# Estimates from a network trained on simulations for real and hypothetical materials

monoclinic Cu7S3Se [Cm, monoclinic] by ML-r²SCAN+rVV10 => formation energy with spin-orbit coupling -0.20 eV/atom
monoclinic Ce6Ti5In14CuPt11 [C2/m, monoclinic] by ML-r2SCAN => universal anisotropy index 0.37